Estimates, from a fitted model

For each compound: ML-estimated enthalpy of formation [eV/atom]; ML-estimated modulus of compression [GPa]; ML-estimated atomic volume Ω [Å³]; ML-estimated Debye temperature [kelvin]
rhombohedral SrIrF6 [R-3], -2.6 29.9 14.00 236
Zr0.3Ti0.7O2, -3.4 173 10.85 617
Fe4Mo, 0.03 186 12.33 438
Ce5N3, -1.4 83 20.1 279
Eu5Se4S, -2.3 52 29.1 231
Cs3Bi1.4Sb0.6Br9, -1.3 13.4 38.4 124
Ca2NaSn2F13, -3.3 37.7 15.09 310
SbO0.17Se0.83I [Pnma], -0.35 20.2 30.9 136